# Estimates from a network trained on simulations for known or invented materials (not first-principles results)

ML-r²SCAN with HSE06 band edges run on BaTiSb4Te2S7 in Pmm2, no. 25, substitutional P impurity at the S site (P_S) (remark: further charges may be stable) finished: transition level above valence band (0/-1) = 0.00 eV
ML-hybrid DFT (HSE06) run on Sr4Li6HfTa3N11 in Cc, no. 9 finished: predicted band gap = 3.71 eV
ML-DFT (r2SCAN) run on YRuAs2(102) slab in P4/nmm, no. 129 finished: adsorption energy of O by r2SCAN = -1.20 eV
ML-DFT (r2SCAN) run on MgTa2Ga9 in P4/mmm, no. 123 finished: formation energy = -0.07 eV per atom
ML-r²SCAN+rVV10 run on Zr2Ni2AlBi in I-42d, no. 122, neutral vacancy on the Zr sublattice (V_Zr), Zr-rich growth conditions finished: formation energy = 4.74 eV
ML-hybrid DFT (HSE06) run on BeGa2O4(100) slab in Pnma, no. 62, from the bulk band edges finished: ionization potential = 7.53 eV
ML-r²SCAN+U run on CuNiTeSe3O10 in P1, no. 1 finished: predicted band gap = 1.96 eV
ML-DFT (r2SCAN) run on HfPt3 on top of BeTe(110) finished: interface energy = 1.27 J/m²
ML-DFT (r2SCAN) run on NiGe on top of AlN(000-1) finished: interface energy = 2.15 J/m²
an ML model of a learned potential run on amorphous Si52Al36Sc12 oxide finished: density = 2.55 g/cm³
ML-r²SCAN+rVV10 with HSE06 band edges run on AlPS4 in P-42c, Cl on S's site (remark: further charges may be stable) finished: transition level above valence band (+1/0) = 1.18 eV
ML-r²SCAN with HSE06 band edges run on Ca2ZrO4 in I4/mmm, no. 139, Zr self-interstitial (Zr_i), in the growth limit that most favours this defect (remark: further charges may be stable) finished: formation energy with Fermi level in mid gap = -1.30 eV
ML-r²SCAN+rVV10 with HSE06 band edges run on film of Pb(001) on Ta2O5(111) finished: electron barrier = 0.87 eV
ML-HSE06 on a learned potential's paths run on CaTe in Pnma, Ca migration by the interstitial mechanism, charge: 2, path: the easiest finished: migration barrier = 0.49 eV
ML-hybrid DFT (HSE06) run on non-crystalline Se55Ge35Ga5As5 (remark: a learned potential made the glass) finished: predicted gap without tail states = 2.02 eV
ML-DFT (r2SCAN) run on amorphous Si78Al22 oxynitride with 75% N (remark: a learned potential made the glass) finished: static dielectric constant = 8.3